Estimates for ideal, clean interfaces

YCrO3 (100) on top of BeO (10-10)
functional: estimated r²SCAN+rVV10
work of separation: 1.2 J/m²

CuSe2 (101) on top of In4Te3 (010)
functional: estimated r²SCAN+rVV10
remark: this method failed a lab check: work of separation
work of separation: 0.3 J/m²

Fm-3m Pd(100) on Pna21 ZnCl2(100)
functional: estimated r²SCAN+rVV10
remark: this method failed a lab check: work of separation
work of separation: 1.1 J/m²

cubic LaAlO3 (110) on top of Ba3SiO5 (112)
functional: estimated r²SCAN+rVV10
work of separation: 0.7 J/m²

Hf5Te4 (110) on top of ThSe (100)
functional: estimated r²SCAN+rVV10
work of separation: 0.9 J/m²

Tl(0001) on NbC(001) (rock salt structure)
functional: estimated r²SCAN+rVV10
remark: this method has passed no lab check, and failed one on pairs that react
work of separation: 1 J/m²

Im-3m Ra(100) on C2/m NbSb2(20-1)
functional: estimated r²SCAN+rVV10
work of separation: 1.3 J/m²

LiF (100) on top of Sr3P4 (100)
functional: estimated r²SCAN+rVV10
work of separation: 0.2 J/m²

Nb2Se (100) on top of Cr3C (010)
functional: estimated r²SCAN+rVV10
work of separation: 3.5 J/m²

P6/mmm HfB2(10-11) on P-31c Ti3O(0001)
functional: estimated r²SCAN+rVV10
work of separation: 4.5 J/m²

interface between Cd (0001) and TiAl-terminated antiperovskite-type Ti3AlC (001)
functional: estimated r²SCAN+rVV10
remark: this method has passed no lab check, and failed one on pairs that react
work of separation: 1.8 J/m²

V3Ge (111) on top of ZrIr3 (111)
functional: estimated r²SCAN+rVV10
work of separation: 4.7 J/m²

Zr3Al3C5 (0001) on top of Er (10-10)
functional: estimated r²SCAN+rVV10
work of separation: 3.1 J/m²

interface between TiN (001) and tugarinovite-type MoO2 (100)
functional: estimated r²SCAN+rVV10
remark: this method has passed no lab check, and failed one on pairs that react
work of separation: 2.1 J/m²

R-3m Ti5Al2C3(0001) on P3121 BeF2(10-10)
functional: estimated r²SCAN+rVV10
remark: this method failed a lab check: work of separation
work of separation: 1.7 J/m²

Fm-3m VH2(111) on Fm-3m TbTe(100)
functional: estimated r²SCAN+rVV10
work of separation: 1.1 J/m²

cubic La (110) on top of HgIn (11-20)
functional: estimated r²SCAN+rVV10
work of separation: 2.4 J/m²

TiSi (110) on top of Ni3C (11-23)
functional: estimated r²SCAN+rVV10
work of separation: 3.9 J/m²

Im-3m Nb(110) on P4/mmm TaRu(101)
functional: estimated r²SCAN+rVV10
work of separation: 4.6 J/m²

interface between La (111) and Mo-terminated A15-type Mo3Si (110)
functional: estimated r²SCAN+rVV10
remark: this method has passed no lab check, and failed one on pairs that react
work of separation: 3.2 J/m²

HfH2 (101) on top of NiSi (111)
functional: estimated r²SCAN+rVV10
work of separation: 3.1 J/m²

ScTaO4 (010) on top of BaTe (100)
functional: estimated r²SCAN+rVV10
work of separation: 1 J/m²

TiTc (110) on top of Nb3B2 (100)
functional: estimated r²SCAN+rVV10
work of separation: 4.9 J/m²

WSi2 (001) on top of ThP (100)
functional: estimated r²SCAN+rVV10
work of separation: 2 J/m²